Estimates from a network trained on simulations for possibly hypothetical materials (not calculations)

With ML-r2SCAN+SOC, we obtain for magnesium antimonate (No. 150) a r2SCAN gap with the coupling of 2.50 eV.
With ML-r2SCAN+SOC, we obtain for the lithium nickel neptunium oxide LiNiNpO5 (No. 15) a r2SCAN gap with the coupling of 0.42 eV.